Surrogate-model predictions

ScTe(10-10) (P6_3/mmc)/Zr2Si(101) (I4/mcm) / ML-r2SCAN+rVV10 / work per unit area to separate the interface into two free surfaces 1.2 J m-2
TiH2(101) (I4/mmm)/IrSi(010) (Pnma) / ML-r2SCAN+rVV10 / work per unit area to separate the interface into two free surfaces 3.1 J m-2
B-terminated ScB2(11−21)–Os(0001) interface / ML-r2SCAN+rVV10 (remark: this method has passed no lab check, and failed one on pairs that react) / reversible work per unit area to separate the interface into two free surfaces 4.9 J m-2
Ni2Ge(100) (Pnma)/YRh2(100) (Fd-3m) / ML-r2SCAN+rVV10 / work per unit area to separate the interface into two free surfaces 3.2 J m-2
Ti3AlC(111) (Pm-3m)/CaMg2N2(0001) (P-3m1) / ML-r2SCAN+rVV10 (remark: this method failed a lab check: work of separation) / work per unit area to separate the interface into two free surfaces 2.3 J m-2
TmIn3(100) (Pm-3m)/Ti2N(110) (P4_2/mnm) / ML-r2SCAN+rVV10 / work per unit area to separate the interface into two free surfaces 3.2 J m-2
RuAl(111) (Pm-3m)/Ti2AlN(0001) (P6_3/mmc) / ML-r2SCAN+rVV10 / work per unit area to separate the interface into two free surfaces 5.3 J m-2
PrH2(110) (Fm-3m)/CaGa2As2(11-20) (R-3m) / ML-r2SCAN+rVV10 (remark: this method failed a lab check: work of separation) / work per unit area to separate the interface into two free surfaces 1.2 J m-2
Li3Sb(110) (Fm-3m)/Sr4P2O(001) (I4/mmm) / ML-r2SCAN+rVV10 / work per unit area to separate the interface into two free surfaces 0.7 J m-2
BaNb4O6(100) (P4/mmm)/NaBr(100) (Fm-3m) / ML-r2SCAN+rVV10 (remark: this method failed a lab check: work of separation) / work per unit area to separate the interface into two free surfaces 0.8 J m-2
Cr3C2(100) (Pnma)/WN(10-10) (P-6m2) / ML-r2SCAN+rVV10 / work per unit area to separate the interface into two free surfaces 3.8 J m-2
P-62m TaN(10-11) on P4/mmm FePt(101) / ML-r2SCAN+rVV10 / work per unit area to separate the interface into two free surfaces 2.8 J m-2
TiGe2(111) (Fddd)/BaZnOS(010) (Cmcm) / ML-r2SCAN+rVV10 (remark: this method failed a lab check: work of separation) / work per unit area to separate the interface into two free surfaces 0.5 J m-2
β-gallia-type Al2O3(100)–Ni(001) interface / ML-r2SCAN+rVV10 (remark: this method failed a lab check: a work of adhesion's change between two substrates) / reversible work per unit area to separate the interface into two free surfaces 0.9 J m-2
I41md TaAs(001) on Cc Ga2Se3(010) / ML-r2SCAN+rVV10 (remark: this method failed a lab check: work of separation) / work per unit area to separate the interface into two free surfaces 2.2 J m-2
Sn(101) (I4_1/amd)/TaN(10-10) (P-6m2) / ML-r2SCAN+rVV10 / work per unit area to separate the interface into two free surfaces 1 J m-2
ZrRh3(110) (Pm-3m)/Cu(100) (Fm-3m) / ML-r2SCAN+rVV10 / work per unit area to separate the interface into two free surfaces 3.5 J m-2
AlF3(10-14) (R-3c)/AgLaOS(102) (P4/nmm) / ML-r2SCAN+rVV10 / work per unit area to separate the interface into two free surfaces 1 J m-2
BaTiO3(11-20) (R3m)/Bi2OS2(001) (P4/nmm) / ML-r2SCAN+rVV10 / work per unit area to separate the interface into two free surfaces 0.5 J m-2
ZnWO4(010)–Co(0001) interface / ML-r2SCAN+rVV10 (remark: this method failed a lab check: a work of adhesion's change between two substrates) / reversible work per unit area to separate the interface into two free surfaces 1 J m-2
InSe(0001) (P-6m2)/RuSi(110) (P2_13) / ML-r2SCAN+rVV10 / work per unit area to separate the interface into two free surfaces 0.5 J m-2
HfRu(110) (Pm-3m)/ZrTe(10-10) (P-6m2) / ML-r2SCAN+rVV10 / work per unit area to separate the interface into two free surfaces 1.8 J m-2
HfRu(100) (Pm-3m)/Mg(0001) (P6_3/mmc) / ML-r2SCAN+rVV10 / work per unit area to separate the interface into two free surfaces 3.4 J m-2
Rh(111) (Fm-3m)/NbP(001) (I4_1md) / ML-r2SCAN+rVV10 / work per unit area to separate the interface into two free surfaces 5.4 J m-2
SrH2(100) (Pnma)/HfSe3(101) (P2_1/m) / ML-r2SCAN+rVV10 / work per unit area to separate the interface into two free surfaces 0.8 J m-2
P63/mmc Cd(0001) on P63/mmc Ti2AlC(0001) / ML-r2SCAN+rVV10 / work per unit area to separate the interface into two free surfaces 3.2 J m-2
Sr(001) on SrO(001) (rock salt structure) / ML-r2SCAN+rVV10 (remark: this method failed a lab check: a work of adhesion's change between two substrates) / reversible work per unit area to separate the interface into two free surfaces 0.6 J m-2
P6422 TaSi2(10-10) on Pnnm Pd2B(010) / ML-r2SCAN+rVV10 / work per unit area to separate the interface into two free surfaces 3.5 J m-2
Pm-3m YbIn(110) on Pnma CoB(210) / ML-r2SCAN+rVV10 / work per unit area to separate the interface into two free surfaces 2.9 J m-2
TiRe(100) (Pm-3m)/TbHg(110) (Pm-3m) / ML-r2SCAN+rVV10 / work per unit area to separate the interface into two free surfaces 3.4 J m-2
BaAg5(0001) (P6/mmm)/RuAl(100) (Pm-3m) / ML-r2SCAN+rVV10 / work per unit area to separate the interface into two free surfaces 3 J m-2
CdS(100) (F-43m)/CdSe(110) (F-43m) / ML-r2SCAN+rVV10 / work per unit area to separate the interface into two free surfaces 0.6 J m-2